Bi (0001) on La-terminated La$_{2}$SiO$_{5}$ (010) was studied in ML-r2SCAN+rVV10 (remark: this method failed a lab check), where its work of separation equals 0.4 J/m².
Cd (0001) on WSi$_{2}$ (101) was studied in ML-r2SCAN+rVV10 (remark: this method failed a lab check), where its work of separation equals 1.5 J/m².
Within ML-r2SCAN+rVV10, K (110) on Ta$_{2}$O$_{5}$ (111) (remark: this method failed a lab check) is found to have a work of separation of 0.9 J/m².
Within ML-r2SCAN+rVV10, Re(0001) on LiF(110) (rock salt structure) (remark: this method failed a lab check) is found to have a work of separation of 0.6 J/m².
Within ML-r2SCAN+rVV10, Os (0001) on LiF (001) (remark: this method failed a lab check) is found to have a work of separation of 0.4 J/m².
Na (110) on Na$_{2}$O (110) was studied in ML-r2SCAN+rVV10 (remark: this method failed a lab check), where its work of separation equals 0.6 J/m².
Within ML-r2SCAN+rVV10, Fe(110) on TiSi(210) (FeB structure) (remark: this method failed a lab check) is found to have a work of separation of 3.8 J/m².
Within ML-r2SCAN+rVV10, Ta (110) on YOF (0001) (remark: this method failed a lab check) is found to have a work of separation of 0.6 J/m².
Sb (0001) on Ca-terminated CaTiO$_{3}$ (010) was studied in ML-r2SCAN+rVV10 (remark: this method failed a lab check), where its work of separation equals 0.4 J/m².
Within ML-r2SCAN+rVV10, Hf (0001) on BaO (001) (remark: this method failed a lab check) is found to have a work of separation of 1.4 J/m².
Within ML-r2SCAN+rVV10, Bi(0001) on Si3N4(10−10) (β-silicon nitride structure) (remark: this method failed a lab check) is found to have a work of separation of 0.6 J/m².
Within ML-r2SCAN+rVV10, Al(111) on V2O5(001) (shcherbinaite structure) (remark: this method failed a lab check) is found to have a work of separation of 2.0 J/m².